Estimates for ideal, clean interfaces

surrogate r2SCAN+rVV10 gives P-6m2 WN(10-10) on Cmcm TiSi2(021) a work of interfacial separation of 1.36 J/m^2.